Values estimated by a neural network for materials that may not exist (not simulated directly)

Crystal & Symmetry & Functional & Remark & Result \\
\hline
junction between Al0.375Ga0.625P0.0625Sb0.9375 and AlGaSb (Al content 68.75%) on a (001) In0.0625Ga0.9375Sb substrate & - & ML-HSE06+SOC & this method failed a lab check & hole barrier from the first layer into the second 0.13 eV \\
HTaO3 & Cmc2_1 & ML-GW (G0W0@r2SCAN) & - & estimated band gap 5.04 eV \\